Machine-learning estimates, not calculations

Compound & System & Functional & Migration barrier [eV] \\
\hline
bixbyite indium oxide & interstitial tungsten (W_{i}) diffusion, q=+6 & ML-estimated HSE06 & 1.78 \\